# Neural-network predictions for materials that may not exist (not first-principles results)

glassy In-Al-Ca-O (cation ratio In:Al:Ca = 67:18:15) / ML-r2SCAN (remark: a learned potential made the glass) / static dielectric constant: 14
glassy (Sn0.57Si0.43)O2 / ML-r2SCAN (remark: a learned potential made the glass) / static dielectric constant: 9